Q: What does ML-r2SCAN on a learned potential's paths give for La migration by the vacancy mechanism in La3Ga2Sn (space group C222) (path: the easiest)?
A: The migration barrier is 1.0 eV.

Task: estimate the ML-r²SCAN result for CaZnAl3 (space group I-4m2, no. 119).
Answer: plasma frequency 4.7 eV